CuBSeTe (P1), (231) surface, from the bulk band edges
functional: ML-HSE06
electron affinity: 3.28 eV

Ni$_{4}$Nb$_{7}$TaSr$_{12}$S$_{36}$(111) (P2$_{1}$), from the bulk band edges
functional: ML-r2SCAN+U
electron affinity: 4.53 eV

N$_{3}$CuRhO$_{6}$(001) (C2/c), from the bulk band edges
functional: ML-HSE06
electron affinity: 4.87 eV

SrCaNi(AsO4)2 (P-1), (001) surface, from the bulk band edges
functional: ML-r2SCAN+U
electron affinity: 2.05 eV

Li2Tl7Sn3PS13 (P3m1), (11-20) surface, from the bulk band edges
functional: ML-r2SCAN
electron affinity: 4.04 eV

Ca2SiO4 (P21/c), (10-1) surface, from the bulk band edges
functional: ML-r2SCAN
electron affinity: 0.48 eV

PbCuScS3 (Cmcm), (011) surface, from the bulk band edges
functional: ML-HSE06
electron affinity: 3.86 eV

Bi$_{6}$P$_{2}$Se$_{3}$S$_{3}$(010) (P-1), from the bulk band edges
functional: ML-HSE06
electron affinity: 4.39 eV

MnBiCa$_{2}$O$_{6}$(101) (C2/m), from the bulk band edges
functional: ML-r2SCAN
electron affinity: 4.46 eV

CaICl(101) (Pnma), from the bulk band edges
functional: ML-r2SCAN+rVV10
electron affinity: 2.59 eV

CrTaO$_{4}$(010) (Pna2$_{1}$), from the bulk band edges
functional: ML-r2SCAN+U
electron affinity: 4.37 eV

Ga$_{2}$Cd$_{3}$S$_{6}$(110) (Fdd2), from the bulk band edges
functional: ML-r2SCAN
electron affinity: 4.43 eV

Li2In2Te3S (C2), (110) surface, from the bulk band edges
functional: ML-HSE06
electron affinity: 3.69 eV

Al25Tl9Zn2P4S38 (P21), (102) surface, from the bulk band edges
functional: ML-HSE06
electron affinity: 3.22 eV

GaSrPO(10-10) (P6$_{3}$mc), from the bulk band edges
functional: ML-HSE06
electron affinity: 1.84 eV

BiSn$_{2}$NbLa$_{4}$O$_{12}$(010) (Cmce), from the bulk band edges
functional: ML-HSE06
electron affinity: 2.68 eV